Surrogate-model predictions

Q: What does estimated HSE06 give for the Ge-Fe pair (Ge_Y–Feᵢ) in C-type Y₂O₃?
A: The binding energy (positive if they attract) (Ge_Y(-1) + Fe_i(0) → Ge_Y–Fe_i(-1)) is 0.9 eV.

Task: estimate the estimated HSE06 result for interstitial K next to interstitial Ni in Si2N2O (Cmc21).
Answer: binding energy (positive if they attract) (between neutral defects) 1.4 eV

Q: What does estimated HSE06 give for the Cd-Cr pair (Cd_Al–Crᵢ) in sapphire (Al₂O₃)?
A: The binding energy (positive if they attract) (Cd_Al(0) + Cr_i(+3) → Cd_Al–Cr_i(+3)) is 0.8 eV.

Q: What does ML-predicted HSE06 give for the Be-vacancy pair (Be_Ti–v_O) in tetragonal TiSrO₃?
A: The binding energy (positive if they attract) (Fermi level at mid-gap) is 0.57 eV.

Task: estimate the surrogate HSE06 result for the N-P pair (N_O–P_In) in ZnGaInO₄ (P2/m) (ordered alloy).
Answer: binding energy (positive if they attract) (Fermi level at mid-gap) 0.84 eV

Q: What does ML-predicted HSE06 give for B on Hf's site next to a vacancy of Hf in HfZrO4 (Pc) (an ordered alloy)?
A: The binding energy (positive if they attract) (B_Hf(0) + v_Hf(0) → B_Hf–v_Hf(0)) is 1.22 eV.

Task: estimate the surrogate HSE06 result for Re on Zr's site next to a vacancy of Si in ZrSiO4 (I41/amd).
Answer: binding energy (positive if they attract) (Re_Zr(+2) + v_Si(-1) → Re_Zr–v_Si(+1)) 1.77 eV

Task: estimate the estimated HSE06 result for the Zn-N pair (Zn_Si–Nᵢ) in c-Si.
Answer: binding energy (positive if they attract) (Zn_Si(-1) + N_i(0) → Zn_Si–N_i(-1)) 1.57 eV